Approximate values from a learned model for real and hypothetical materials (not simulated directly).

We ran ML-r2SCAN on the (101) surface plane of NaSb in Pnma, No. 62 (from the bulk band edges) and found that its electron affinity (EA) is 2.74 eV.
We ran ML-HSE06 on the (210) surface plane of InF$_{3}$ in Pm$\bar{3}$m, No. 221 (from the bulk band edges) and found that its electron affinity (EA) is 5.57 eV.
We ran ML-HSE06 on the (1-10) surface of Zr4Mn2In4Te3Se9 in P1 (from the bulk band edges) and found that its electron affinity (EA) is 3.81 eV.
We ran ML-r²SCAN+U on the (10$\bar{1}$) surface plane of KRhP$_{2}$O$_{7}$ in P2$_{1}$/c, No. 14 (from the bulk band edges) and found that its electron affinity (EA) is 3.80 eV.
We ran ML-HSE06 on the (001) surface plane of Mn$_{2}$Co$_{2}$SeS$_{3}$ in P$\bar{4}$m2, No. 115 (from the bulk band edges) and found that its electron affinity (EA) is 4.42 eV.
When the (10$\bar{1}$4) surface plane of BeCdTe$_{2}$ in R3m, No. 160 (from the bulk band edges) is calculated with ML-HSE06, the electron affinity (EA) is 3.17 eV.
We ran ML-HSE06 on the (201) surface plane of SbAsSe$_{3}$ in C2/m, No. 12 (from the bulk band edges) and found that its electron affinity (EA) is 4.50 eV.
We ran ML-r2SCAN on the (211) surface plane of Mg$_{4}$V$_{6}$ON$_{12}$ in I$\bar{4}$3m, No. 217 (from the bulk band edges) and found that its electron affinity (EA) is 4.09 eV.
When the (10$\bar{1}$0) surface plane of ordered Mg$_{0.2}$Zn$_{0.8}$S in P3m1, No. 156 (from the bulk band edges) is calculated with ML-HSE06, the electron affinity (EA) is 3.30 eV.
We ran ML-HSE06 on the (110) surface plane of InF$_{5}$ in Pbcm, No. 57 (from the bulk band edges) and found that its electron affinity (EA) is 6.95 eV.
We ran ML-HSE06 on the (10-11) surface of AuCrSe2 in R-3m (from the bulk band edges) and found that its electron affinity (EA) is 4.29 eV.
We ran ML-r2SCAN on the (311) surface of ZnMo4Te4Se4 in F-43m (from the bulk band edges) and found that its electron affinity (EA) is 4.35 eV.
We ran ML-r²SCAN+rVV10 on the (010) surface of Sr3Al2S6 in C2/c (from the bulk band edges) and found that its electron affinity (EA) is 1.15 eV.
When the (0001) surface plane of LaGdAl$_{2}$O$_{6}$ in R32, No. 155 (from the bulk band edges) is calculated with ML-r2SCAN, the electron affinity (EA) is 1.01 eV.
When the (101) surface of AgBe2AlTe4 in I-42m (from the bulk band edges) is calculated with ML-HSE06, the electron affinity (EA) is 3.30 eV.
When the (110) surface plane of ordered In$_{0.75}$Al$_{0.25}$Sb in I$\bar{4}$2m, No. 121 (from the bulk band edges) is calculated with ML-r²SCAN+rVV10, the electron affinity (EA) is 4.23 eV.